ML estimates (not simulated directly):

Li2GdGeN3 (space group P1), (100) surface by ML-r2SCAN+rVV10 => surface energy σ 1.33 J/m2
monoclinic ordered Cs₀.₅Rb₀.₅PrC₂O₆ (space group P2/m) by ML-hybrid DFT (HSE06) (remark: 4f levels left out) => predicted VBM–CBM gap 6.17 eV
hexagonal Nb₂P(0001) (space group P6₃/mmc) by ML-DFT (LDA) => workfunction 4.93 eV
triclinic KRbMnH₆ (space group P1̄) by ML-hybrid DFT (HSE06) => predicted VBM–CBM gap 4.18 eV